Estimates for ideal, clean interfaces

According to ML-predicted r²SCAN+rVV10, Cu2SiS3(010) grown on PtS(101) has a work of interfacial separation of 0.75 J/m^2.

At the ML-predicted r²SCAN+rVV10 level, NbGe2(0001) grown on tetragonal MoO2(101) shows a work of interfacial separation of 2.12 J/m^2.

At the ML-predicted r²SCAN+rVV10 level, Ccce AuSn4(010) on Fm-3m SrSe(100) (remark: this method failed a lab check: work of separation) shows a work of interfacial separation of 0.73 J/m^2.

According to ML-predicted r²SCAN+rVV10, Pa(101) grown on AuSn4(001) has a work of interfacial separation of 2.49 J/m^2.

At the ML-predicted r²SCAN+rVV10 level, Sr2SnS4(010) grown on Lu2Sn2O7(110) shows a work of interfacial separation of 1.03 J/m^2.

At the ML-predicted r²SCAN+rVV10 level, TiN(001) deposited on LaAlO3(10−14) (remark: this method failed a lab check: a work of adhesion's change between two substrates) shows a work of separation (WoS) of 1.25 J/m^2.

At the ML-predicted r²SCAN+rVV10 level, Ti(0001) grown on YCo5(0001) shows a work of interfacial separation of 5.66 J/m^2.

According to ML-predicted r²SCAN+rVV10, NiSi2(111) grown on HoMg(100) has a work of interfacial separation of 3.12 J/m^2.

According to ML-predicted r²SCAN+rVV10, Cd(0001) deposited on PdSi(011) (remark: this method has passed no lab check, and failed one on pairs that react) has a work of separation (WoS) of 1.58 J/m^2.

At the ML-predicted r²SCAN+rVV10 level, Fd-3m ScNi2(111) on F-43m GaAs(111)A (remark: this method failed a lab check: work of separation) shows a work of interfacial separation of 2.69 J/m^2.

According to ML-predicted r²SCAN+rVV10, Pm-3m SmRh(100) on Pm-3m VIr3(100) has a work of interfacial separation of 5.14 J/m^2.

According to ML-predicted r²SCAN+rVV10, VNi3(001) grown on HfB2(10-11) has a work of interfacial separation of 4.85 J/m^2.

At the ML-predicted r²SCAN+rVV10 level, Co2MnSn(110) grown on BaZnOS(110) (remark: this method failed a lab check: work of separation) shows a work of interfacial separation of 1.63 J/m^2.

At the ML-predicted r²SCAN+rVV10 level, Cu15Si4(100) grown on HfC(100) shows a work of interfacial separation of 2.46 J/m^2.

According to ML-predicted r²SCAN+rVV10, Fe(100) grown on CdO(100) (remark: this method failed a lab check: work of separation) has a work of interfacial separation of 1.72 J/m^2.

At the ML-predicted r²SCAN+rVV10 level, Pmmn Ag3Sn(001) on R-3m CuRhO2(01-12) (remark: this method failed a lab check: work of separation) shows a work of interfacial separation of 1.55 J/m^2.

At the ML-predicted r²SCAN+rVV10 level, Fm-3m LaN(100) on R-3m Bi2Te2Se(0001) shows a work of interfacial separation of 0.61 J/m^2.

At the ML-predicted r²SCAN+rVV10 level, YRh2(111) grown on Ti2O3(0001) shows a work of interfacial separation of 3.29 J/m^2.

According to ML-predicted r²SCAN+rVV10, Pm-3m BaSnO3(110) on I-42d AgInS2(110) has a work of interfacial separation of 1.35 J/m^2.

According to ML-predicted r²SCAN+rVV10, Pt(110) grown on hexagonal Co(0001) has a work of interfacial separation of 4.26 J/m^2.

According to ML-predicted r²SCAN+rVV10, Bi3Se4(0001) grown on PtGe(001) has a work of interfacial separation of 0.94 J/m^2.

At the ML-predicted r²SCAN+rVV10 level, Cr(100) grown on Ni3P(110) shows a work of interfacial separation of 3.77 J/m^2.

At the ML-predicted r²SCAN+rVV10 level, Ce(111) on TaN-ended TaN(0001) (ε-TaN structure) (remark: this method has passed no lab check, and failed one on pairs that react) shows a work of separation (WoS) of 3.71 J/m^2.

At the ML-predicted r²SCAN+rVV10 level, VTc(100) grown on TbHg(110) shows a work of interfacial separation of 3.32 J/m^2.